Machine-learning estimates, not calculations

At the estimated HSE06 level, a B–Lu defect pair (B_Hf–Lu_Hf) in monoclinic HfO2 in No. 14 shows an E_bind (energy released on pairing) for B_Hf^{+} + Lu_Hf^{0} → (B_Hf–Lu_Hf)^{+} of 1.33 eV.